Rough figures, taken from calculations and perturbed at random

formula, space group, system, theory, result
silicon nitride, No. 176, "Ta hopping between interstitial positions, β-phase, charge state +2, unpaired electrons: 3", approximate r2SCAN, Em along [0 0 1] 1.48 eV
MgO, Fm-3m, "Mn migration by the interstitial mechanism, rock-salt, charge +2, unpaired electrons: 5", approximate r2SCAN, migration barrier in all three dimensions 0.93 eV